Machine-learning estimates, not calculations

Q: What does ML-estimated r2SCAN give for migration of interstitial W in ZnSe [F-43m] (zinc-blende, charge +1)?
A: The migration barrier is 0.97 eV.

Task: estimate the ML-HSE06 result for the Y_B-O_i complex in bulk hexagonal BN (remark: shallow levels aren't counted).
Answer: 0/-1 level, VBM-referenced 2.93 eV

Task: estimate the surrogate HSE06 result for I on As's site next to Nb on Ga's site in In0.5Ga0.5As, with In and Ga in alternate (001) planes (the real alloy is mostly random).
Answer: binding energy (positive if they attract) (I_As(+2) + Nb_Ga(0) → I_As–Nb_Ga(+2)) 0.29 eV

Q: What does estimated HSE06 give for Na replacing Mg complexed with an interstitial vanadium atom in rock-salt MgO?
A: The association energy (positive if bound) for neutral pair from neutral constituents is 5.96 eV.

Q: What does estimated HSE06 give for one S atom in place of a host O atom paired with Ni at an interstitial site at nearest-neighbour distance in wurtzite ZnO [P63mc]?
A: The energy gain upon S_O(0) + Ni_i(+1) → S_O–Ni_i(+1) is 0.15 eV.

Task: estimate the estimated HSE06 result for a single Sr atom replacing Si next to interstitial K in alpha-quartz SiO2 [P3221] (remark: shallow levels aren't counted).
Answer: (+1/0) level measured from the valence band maximum 1.87 eV

Task: estimate the estimated r2SCAN result for Ge migration by the vacancy mechanism in ZnS [F-43m] (zinc-blende, on Zn's site, paired with a vacancy of Zn, charge -2).
Answer: hopping barrier for long-range diffusion 1.58 eV

Task: estimate the ML-HSE06 result for P on O's site next to Zr on Ga's site in β-Ga2O3 (remark: shallow levels aren't counted).
Answer: energy of the +4/+2 transition above the valence band top 1.45 eV

Q: What does ML-r2SCAN give for the Mg interstitial, q = 0 in La2O3 (hexagonal)?
A: The migration barrier is 1.01 eV.

Q: What does estimated r2SCAN give for Br migration by the interstitial mechanism in YF3 [Pnma] (orthorhombic, charge -1)?
A: The kinetic barrier to long-range diffusion is 0.77 eV.

Task: estimate the surrogate r2SCAN result for the Sn interstitial in the +2 charge state in ZrSiO4 (zircon-type).
Answer: migration barrier 0.73 eV

Task: estimate the ML-HSE06 result for a nearest-neighbor pair of a H_i interstitial and a Si atom occupying a Zn site in zinc-blende ZnTe (remark: shallow levels aren't counted).
Answer: (+3/+1) level measured from the valence band maximum 0.17 eV

Q: What does estimated HSE06 give for the Si monovacancy adjacent to a single F atom replacing Si in Si-I (remark: shallow levels aren't counted)?
A: The +2/+1 ionization level above the VBM is 0.16 eV.

Q: What does ML-predicted HSE06 give for Ge at a Ti site beside substitutional Ca on the Ti sublattice in anatase TiO2 (remark: shallow levels aren't counted)?
A: The E(0/-2) − E_VBM is 1.33 eV.

Task: estimate the surrogate HSE06 result for C at a site normally held by Hf as a nearest neighbour of Nb occupying one Hf site in monoclinic HfO2.
Answer: pair binding energy (C_Hf(+2) + Nb_Hf(+1) → C_Hf–Nb_Hf(+3)) 0.19 eV

Q: What does surrogate HSE06 give for the Cd_Ga-Te_N pair in wurtzite GaN [P63mc] (remark: shallow levels aren't counted)?
A: The transition level above valence band (+2/+1) is 0.32 eV.

Task: estimate the ML-estimated HSE06 result for Cl substituting for O next to Be substituting for Al in α-Al2O3 [R-3c].
Answer: binding energy (positive if they attract) (between neutral defects) 8.47 eV

Q: What does ML-r2SCAN give for migration of interstitial Ta in Si3N4 [P63/m] (β-phase, charge +1)?
A: The migration barrier is 0.59 eV.

Task: estimate the ML-predicted HSE06 result for Cd substituting for Hf directly beside the Lu_Zr substitutional defect in HfZrO4 [Pc] (an ordered alloy).
Answer: fixed-charge binding energy (q = -3) -0.22 eV

Q: What does ML-estimated HSE06 give for a nearest-neighbor pair of tantalum replacing a tungsten atom and an Al_W substitution in bulk 2H-WSe2 (remark: shallow levels aren't counted)?
A: The transition level above valence band (-2/-3) is 0.99 eV.

Task: estimate the ML-r2SCAN result for migration of interstitial germanium in In2O3 [Ia-3] (bixbyite, charge +4).
Answer: migration barrier 1.5 eV

Task: estimate the ML-HSE06 result for Be replacing a C atom paired with a Pd atom occupying a C site in C [Fd-3m].
Answer: binding energy (positive if they attract) (between neutral defects) 5.87 eV

Task: estimate the ML-estimated r2SCAN result for Li(Al) diffusing via V(Al) [-5] in zinc-blende AlAs.
Answer: hopping barrier for long-range diffusion 1.7 eV

Q: What does ML-predicted HSE06 give for a complex of the Cd_Sn substitutional defect and C at a site normally held by O at nearest-neighbour separation in alpha-SnO [P4/nmm]?
A: The complex binding energy, C_O(+4) + Cd_Sn(0) → C_O–Cd_Sn(+4) is 2.17 eV.